ML estimates for real and hypothetical materials (not calculations):

compound	space group	method	plasma frequency [eV]
Ge2Ir2MgY	P4mm	ML-r2SCAN meta-GGA	3.71
Co3Cu4	C2/m	ML-r2SCAN meta-GGA	5.86
Al3ReTa2	P63/mmc	ML-r2SCAN meta-GGA	2.85
Co3Ge2Pd9PtZr	P3m1	ML-r2SCAN meta-GGA	3.20
ZnAlPt2	Pmmm	ML-r2SCAN meta-GGA	7.27
AgCa2NPb	P4/mmm	ML-r2SCAN meta-GGA	4.33
Se2CoSn2	C2/m	ML-r2SCAN meta-GGA	1.99
Ga2NdRh3	P6/mmm	ML-r2SCAN meta-GGA	5.20